Surrogate-model predictions

Ag(001) on a HfSi2(101) (C49 type) substrate by ML-predicted r2SCAN+rVV10 (remark: this method has passed no lab check, and failed one on pairs that react) → interface separation energy 1.97 J/m2
CaSnF6(11-20) (R-3) with a SrS(100) (Fm-3m) overlayer by ML-predicted r2SCAN+rVV10 → work of separation per unit area 0.69 J/m2
ZnCl2(010) (Pna21) with a MgBr2(0001) (P-3m1) overlayer by ML-predicted r2SCAN+rVV10 → work of separation per unit area 0.17 J/m2
P63/mmc Mg(10-11) on Pm-3n W(111) by ML-predicted r2SCAN+rVV10 → work of separation per unit area 3.26 J/m2
Pd4S(110) (P-421c) with a PdGe(011) (Pnma) overlayer by ML-predicted r2SCAN+rVV10 → work of separation per unit area 3.09 J/m2
P42/mmc PtS(100) on Fm-3m Li2S(111) by ML-predicted r2SCAN+rVV10 → work of separation per unit area 1.22 J/m2
Al(111) on a La2SiO5(100) (X1 oxyorthosilicate type) substrate by ML-predicted r2SCAN+rVV10 (remark: this method failed a lab check: a work of adhesion's change between two substrates) → interface separation energy 1.03 J/m2
NaCl(100) (Fm-3m) with an AgScO2(01-12) (R-3m) overlayer by ML-predicted r2SCAN+rVV10 → work of separation per unit area 0.45 J/m2
Mn2Au(103) (I4/mmm) with a NbN(100) (Fm-3m) overlayer by ML-predicted r2SCAN+rVV10 → work of separation per unit area 2.06 J/m2
C2/m CuAl(11-2) on Fm-3m NdSe(100) by ML-predicted r2SCAN+rVV10 → work of separation per unit area 1.61 J/m2
I41/a BaMoO4(101) on R-3m RbLuO2(0001) by ML-predicted r2SCAN+rVV10 → work of separation per unit area 0.48 J/m2
CoSi(111) (P213) with a Sn(110) (I41/amd) overlayer by ML-predicted r2SCAN+rVV10 → work of separation per unit area 2.76 J/m2
Fm-3m Au(100) on R-3m Sr3V2O8(0001) by ML-predicted r2SCAN+rVV10 (remark: this method failed a lab check: work of separation) → work of separation per unit area 0.58 J/m2
Re(0001) on a ZnTiO3(0001) (ilmenite type) substrate by ML-predicted r2SCAN+rVV10 (remark: this method failed a lab check: a work of adhesion's change between two substrates) → interface separation energy 1.34 J/m2
Hf2S(10-12) (P63/mmc) with a RuAl(100) (Pm-3m) overlayer by ML-predicted r2SCAN+rVV10 → work of separation per unit area 5.31 J/m2
PtAs2(100) (Pa-3) with a ZrO2(111) (Fm-3m) overlayer by ML-predicted r2SCAN+rVV10 → work of separation per unit area 0.55 J/m2
Pm-3m HfRu(100) on I4/mmm Bi2O2Se(112) by ML-predicted r2SCAN+rVV10 (remark: this method failed a lab check: work of separation) → work of separation per unit area 3.72 J/m2
PtSb(10-11) (P63/mmc) with a TaNi2(110) (I4/mmm) overlayer by ML-predicted r2SCAN+rVV10 → work of separation per unit area 3.18 J/m2
SiC(110) (F-43m) with an In4Te3(010) (Pnnm) overlayer by ML-predicted r2SCAN+rVV10 → work of separation per unit area 1.05 J/m2
P-3m1 PtTe2(0001) on I41md NbP(001) by ML-predicted r2SCAN+rVV10 → work of separation per unit area 2.29 J/m2
CaAl4O7(100) (C2/c) with a Ti(10-11) (P63/mmc) overlayer by ML-predicted r2SCAN+rVV10 (remark: this method failed a lab check: work of separation) → work of separation per unit area 1.81 J/m2
Fd-3m Ge(100) on P4/nmm NdSF(001) by ML-predicted r2SCAN+rVV10 → work of separation per unit area 0.97 J/m2
CoSi2(110) (Fm-3m) with a Cd(10-10) (P63/mmc) overlayer by ML-predicted r2SCAN+rVV10 → work of separation per unit area 1.79 J/m2
CsF(100) (Fm-3m) with a GeO2(100) (P42/mnm) overlayer by ML-predicted r2SCAN+rVV10 → work of separation per unit area 0.34 J/m2